Estimates for ideal, clean interfaces

We ran ML-predicted r²SCAN+rVV10 on I4/mmm Pt<sub>2</sub>Si(100) deposited on Immm LiC(011) (remark: this method failed a lab check: work of separation) and found that its work of separation is 1.31 J/m².